HfSnSb6 -> ML-estimated lattice thermal conductivity: 1.75 W/(m K)
Ta3CoS6 -> ML-estimated lattice thermal conductivity: 7.7 W/(m K)